# Values estimated by a neural network for possibly hypothetical materials (not simulated directly)

## RaS2 (space group C2/c)
ML-r²SCAN+rVV10 results
CBM effective mass: 0.5 m_e